At the ML-r2SCAN+rVV10 level, the HfN(100)/MoSi2N4 monolayer junction shows an ideal work of separation (unrelaxed) of 0.8 J m-2.
At the ML-r2SCAN+rVV10 level, the Bi(0001)/TiS3 monolayer junction shows an ideal work of separation (unrelaxed) of 0.4 J m-2.